ML-r²SCAN gives monoclinic CaAg2In2 [C2/m, #12] (remark: without LO-TO splitting) a maximum zone-center phonon frequency (no LO-TO splitting) of 174 cm⁻¹.
ML-r2SCAN+rVV10 with HSE06 band edges gives a NbPd3(112) contact on CaF2(111) (remark: this method failed a lab check) a Schottky barrier Φ_n of 3.21 eV.
ML-r2SCAN+rVV10 predicts that amorphous Si22.4B14.3Ca4.1O37.3N21.9 (remark: a learned potential made the glass) has a mass density of 2.43 g/cm3.
ML-r2SCAN with HSE06's shift predicts that amorphous Si31.3Ca10.4O28.5N29.7 (remark: a learned potential made the glass; this method failed a lab check) has a predicted Tauc gap of 5.08 eV.
ML-r2SCAN+rVV10 gives a film of Al(111) on TiO2-terminated cubic perovskite-structured SrTiO3(001) (remark: this method failed a lab check) a work of separation (WoS) of 1.32 J/m2.
ML-r2SCAN+rVV10 gives tetragonal MoO2(001) on top of ScNiSb(110) (remark: this method failed a lab check) a work of interfacial separation of 1.96 J/m2.
ML-r²SCAN predicts that the (100) surface plane of cubic HgCo2Se4 [Fd-3m, #227] has a surface energy per unit area of 0.63 J/m2.
ML-r²SCAN gives the (112) surface plane of tetragonal WFePd6 [P4/mmm, #123] a WF of 4.96 eV.
ML-r²SCAN predicts that barentsite (Na7Al(CO3)2(HCO3)2F4) has an effective mass of electrons of 0.66 m₀.
ML-r²SCAN predicts that monoclinic La3Y4AlFe3Ge2 [C2/m, #12] has a ΔH_f of -0.33 eV/atom.
ML-r2SCAN+rVV10 predicts that amorphous (Hf0.54Ti0.42Ge0.04)O2 (remark: a learned potential made the glass) has a mass density of 7.07 g/cm3.
ML-r²SCAN predicts that Fe-Y-B glass (15 at.% Y and 6 at.% B, balance Fe) (remark: a learned potential made the glass) has a mass density of 6.70 g/cm3.
ML-r²SCAN gives CaY3Zn2 [Pmc21] a ΔH_f of -0.21 eV/atom.
ML-r²SCAN predicts that the nitrogen–sulfur anti-site defect pair in monoclinic Tb4N2S3 [C2/m, #12] (charge: 0) has an antisite pair formation energy (nearby sites) of 1.93 eV.
ML-r2SCAN+rVV10 with HSE06 band edges gives a Co2AlSi2(11-20) contact on MgGeAs2(101) (remark: this method failed a lab check) a Schottky barrier Φ_n of 0.87 eV.
ML-r2SCAN+rVV10 predicts that amorphous Ge45P33Te22 (remark: a learned potential made the glass) has a ΔE_f of 0.13 eV/atom.
ML-r²SCAN predicts that CrVO2Cl2 [Pmm2] has a shear modulus μ of 24.2 GPa.
ML-r2SCAN+rVV10 predicts that orthorhombic Ho3O4Cl [Cmcm, #63] has a ΔH_f of -3.80 eV/atom.
ML-r²SCAN gives C on O's site in In2O3 [Ia-3] (remark: further charges may be stable) an ε(-/0) − E_v of 2.52 eV.
ML-r²SCAN gives cobalt containing dissolved technetium at 650 kelvin a ΔG_seg at grain boundaries of -0.24 eV.
ML-r2SCAN with HSE06 band edges predicts that a Ni2Ge/SiGe(001) stack (remark: this method failed a lab check) has a Schottky barrier Φ_n of 0.70 eV.
ML-r²SCAN gives the (11-24) surface plane of trigonal TmScMoO6 [P-31c, #163] (from the bulk band edges) (remark: 4f levels left out) a VBM depth below vacuum of 7.52 eV.
ML-RPBE gives the (001) surface plane of orthorhombic ScWRh2 [Amm2, #38] a RPBE adsorption energy of H of -0.62 eV.
an ML model of a dielectric-dependent hybrid with spin–orbit coupling predicts that a Ba0.5Sr0.5TiO3/SrTi0.25Ge0.75O3 heterostructure, (001) orientation, at the in-plane lattice constant of SrTiO3 (remark: this method failed a lab check) has a VBM of Ba0.5Sr0.5TiO3 relative to SrTi0.25Ge0.75O3 of 0.20 eV.